Surrogate-model predictions

{"formula": "tetragonal NbGa₃(101) deposited on hexagonal Ta₅N₆(101̄0)", "xc": "ML-predicted r2SCAN+rVV10", "work of separation per unit area [J m-2]": 3.36}
{"formula": "tetragonal Sn(110) deposited on tetragonal K₂MgH₄(001)", "xc": "ML-predicted r2SCAN+rVV10", "remark": "this method failed a lab check: work of separation", "work of separation per unit area [J m-2]": 0.35}
{"formula": "cubic TiRu(100) deposited on monoclinic GdNbO₄(110)", "xc": "ML-predicted r2SCAN+rVV10", "remark": "this method failed a lab check: work of separation", "work of separation per unit area [J m-2]": 2.35}
{"formula": "Cmcm ScSi(111) on I4/m Ta4N5(100)", "xc": "ML-predicted r2SCAN+rVV10", "work of separation per unit area [J m-2]": 2.32}
{"formula": "Pm-3m PrB6(111) on I4/mmm Ba2SnO4(001)", "xc": "ML-predicted r2SCAN+rVV10", "remark": "this method failed a lab check: work of separation", "work of separation per unit area [J m-2]": 0.75}
{"formula": "tetragonal Hf₂Si(001) deposited on cubic Al(100)", "xc": "ML-predicted r2SCAN+rVV10", "work of separation per unit area [J m-2]": 3.73}
{"formula": "P63/mmc Co(0001) on I-42d CdSnAs2(110)", "xc": "ML-predicted r2SCAN+rVV10", "remark": "this method failed a lab check: work of separation", "work of separation per unit area [J m-2]": 2.05}
{"formula": "hexagonal YSi₂(101̄0) deposited on cubic CaTe(100)", "xc": "ML-predicted r2SCAN+rVV10", "remark": "this method failed a lab check: work of separation", "work of separation per unit area [J m-2]": 0.43}
{"formula": "tetragonal HfSiS(001) deposited on rhombohedral Zr₃O(101̄1)", "xc": "ML-predicted r2SCAN+rVV10", "work of separation per unit area [J m-2]": 1.69}
{"formula": "tetragonal CuMnAs(001) deposited on tetragonal MgSiAs₂(001)", "xc": "ML-predicted r2SCAN+rVV10", "remark": "this method failed a lab check: work of separation", "work of separation per unit area [J m-2]": 2.03}
{"formula": "Cu(001)/TaN-terminated TaN(0001) (ε-TaN structure) interface", "xc": "ML-predicted r2SCAN+rVV10", "remark": "this method has passed no lab check, and failed one on pairs that react", "interface separation energy [J m-2]": 2.31}
{"formula": "C2/m Ni3Sn4(20-1) on Fm-3m La(100)", "xc": "ML-predicted r2SCAN+rVV10", "work of separation per unit area [J m-2]": 2.8}
{"formula": "cubic Sr₃BiN(110) deposited on cubic Dy₂O₃(110)", "xc": "ML-predicted r2SCAN+rVV10", "work of separation per unit area [J m-2]": 1.06}
{"formula": "cubic CoSi₂(111) deposited on cubic KBr(100)", "xc": "ML-predicted r2SCAN+rVV10", "remark": "this method failed a lab check: work of separation", "work of separation per unit area [J m-2]": 0.42}
{"formula": "cubic LiTl(110) deposited on cubic HfIr₃(111)", "xc": "ML-predicted r2SCAN+rVV10", "work of separation per unit area [J m-2]": 2.77}
{"formula": "orthorhombic Ir₂Si(001) deposited on tetragonal BaWO₄(001)", "xc": "ML-predicted r2SCAN+rVV10", "remark": "this method failed a lab check: work of separation", "work of separation per unit area [J m-2]": 0.79}